Machine-learning estimates, not calculations

Crystal	Theory	Remark	W_sep [J/m²]
Na(110)/RuB2(110) interface	ML-r2SCAN+rVV10	this method has passed no lab check, and failed one on pairs that react	1.79
Pm-3m RuAl(100) on P6/mmm SrAg5(10-10)	ML-r2SCAN+rVV10	-	2.72
AlP(100) [F-43m]/Cu2ZnSnSe4(100) [I-4] stack	ML-r2SCAN+rVV10	-	1.82
La4Ti3O12(10-14) [R-3]/ZnS(100) [F-43m] stack	ML-r2SCAN+rVV10	-	1.26
PtSe2(0001) [P-3m1]/SrTiN2(001) [P4/nmm] stack	ML-r2SCAN+rVV10	this method failed a lab check: work of separation	0.66
RbNdSe2(0001) [R-3m]/BiO2(111) [C2/c] stack	ML-r2SCAN+rVV10	-	0.63
YNbO4(010) [C2/c]/InSiTe3(0001) [P-31m] stack	ML-r2SCAN+rVV10	-	0.31
Ce(001)/YVO4(100) interface	ML-r2SCAN+rVV10	this method failed a lab check: a work of adhesion's change between two substrates	1.78
CaAl4O7(100) [C2/c]/La2Si2O7(001) [P21/c] stack	ML-r2SCAN+rVV10	-	1.66
Pt(111)/PbWO4(001) interface	ML-r2SCAN+rVV10	this method failed a lab check: a work of adhesion's change between two substrates	0.77
Au(111) [Fm-3m]/Al(110) [Fm-3m] stack	ML-r2SCAN+rVV10	-	2.49
Pt(100) [Fm-3m]/ZrTe2(0001) [P-3m1] stack	ML-r2SCAN+rVV10	-	1.58
TmNiSb(110) [F-43m]/TaON(100) [P21/c] stack	ML-r2SCAN+rVV10	-	1.53
YB12(110) [Fm-3m]/InSb(110) [F-43m] stack	ML-r2SCAN+rVV10	this method failed a lab check: work of separation	1.4
TiRe(110) [Pm-3m]/Tm(0001) [P63/mmc] stack	ML-r2SCAN+rVV10	-	3.68
ThRh3(110) [Pm-3m]/PbTiO3(100) [P4mm] stack	ML-r2SCAN+rVV10	this method failed a lab check: work of separation	2.44